compound; theory; remark; formation energy [eV per atom]
Ti33N35B32 glass; ML-r2SCAN; a learned potential made the glass; -1.1
Ba0.46Zr0.34Pb0.2O0.831N0.339 glass; ML-r2SCAN+rVV10; a learned potential made the glass; -2.5
63HfO2-37SiO2 glass (mol%); ML-r2SCAN+rVV10; a learned potential made the glass; -3.4
Ge44Sb22Te34 glass; ML-r2SCAN+rVV10; a learned potential made the glass; 0.1
amorphous Al90Te10 oxide; ML-r2SCAN+rVV10; a learned potential made the glass; -3.0
66.7SiO2-28.2B2O3-5.1GeO2 glass (mol%); ML-r2SCAN+rVV10; a learned potential made the glass; -2.7
69.7HfO2-18.5WO3-9.2GeO2-2.6Bi2O3 glass (mol%); ML-r2SCAN+rVV10; a learned potential made the glass; -3.1
amorphous Ge75Ta17Zr8 oxide; ML-r2SCAN+rVV10; a learned potential made the glass; -2.1